compound & method & remark & Young's modulus [GPa] \\
\hline
amorphous As$_6$Sb$_{70}$S$_{24}$ (at.%) & ML-r²SCAN+rVV10 & a learned potential made the glass & 28 \\